Surrogate-model predictions

ScGe2(010)/Co2Al9(001) junction by estimated r²SCAN+rVV10 => work of separation per unit area 2.92 J m-2
CuCl(110)/GeSe(001) junction by estimated r²SCAN+rVV10 => work of separation per unit area 0.4 J m-2
Sr(0001)/Re(0001) junction by estimated r²SCAN+rVV10 => work of separation per unit area 2.32 J m-2
CeO2(111)/cubic ZnS(111)A junction by estimated r²SCAN+rVV10 => work of separation per unit area 0.96 J m-2
Hf3AlN(010)/V2GaC(0001) junction by estimated r²SCAN+rVV10 => work of separation per unit area 4.29 J m-2
Ti3Al(0001)/VNi3(112) junction by estimated r²SCAN+rVV10 => work of separation per unit area 4.89 J m-2
Cr(100)/HfW2(110) junction by estimated r²SCAN+rVV10 => work of separation per unit area 4.08 J m-2
hexagonal Co(10-11)/cubic GeTe(100) junction by estimated r²SCAN+rVV10 (remark: this method failed a lab check: work of separation) => work of separation per unit area 2.21 J m-2
Au(001) on Al-ended AlB2(0001) (aluminium diboride structure) by estimated r²SCAN+rVV10 (remark: this method has passed no lab check, and failed one on pairs that react) => interface separation energy 3.1 J m-2
Y5Si3(10-10)/TmAu(110) junction by estimated r²SCAN+rVV10 => work of separation per unit area 2.45 J m-2
P6/mmm LaZn5(11-21) on Pnma Ca2Si(001) by estimated r²SCAN+rVV10 (remark: this method failed a lab check: work of separation) => work of separation per unit area 1.68 J m-2
SrAg5(0001)/ZrTe3(001) junction by estimated r²SCAN+rVV10 => work of separation per unit area 1.14 J m-2
PdTe(10-10)/Cu2CdSiTe4(001) junction by estimated r²SCAN+rVV10 (remark: this method failed a lab check: work of separation) => work of separation per unit area 0.55 J m-2
VH2(111)/HfB12(110) junction by estimated r²SCAN+rVV10 => work of separation per unit area 3.2 J m-2
HoTl(100)/K3AuO(100) junction by estimated r²SCAN+rVV10 (remark: this method failed a lab check: work of separation) => work of separation per unit area 1.22 J m-2
P42/mnm IrO2(110) on Pnma Ir2Si(001) by estimated r²SCAN+rVV10 => work of separation per unit area 2.49 J m-2